# Surrogate-model predictions (not calculations)

Formula, Functional, Result
Pna2₁ MgSiN₂ (010) on a C2/c Ta₂O₅ (100) substrate, ML-r2SCAN+rVV10 with HSE06 band edges, ΔE_v (MgSiN₂ relative to Ta₂O₅) 0.88 eV
"R3̄ NaBiO₃ (0001) on a Pca2₁ HfO₂ (110) substrate, coincidence cell 2", ML-r2SCAN+rVV10 with HSE06 band edges, ΔE_v (NaBiO₃ relative to HfO₂) -1.47 eV
P4₂/mnm MgF₂ (101) on a Fd3̄m Ge (110) substrate, ML-r2SCAN+rVV10 with HSE06 band edges, ΔE_v (MgF₂ relative to Ge) -6.31 eV
R3̄m Bi₂GeTe₄ (0001) on a Fm3̄m MgO (100) substrate, ML-r2SCAN+rVV10 with HSE06 band edges, ΔE_v (Bi₂GeTe₄ relative to MgO) 1.39 eV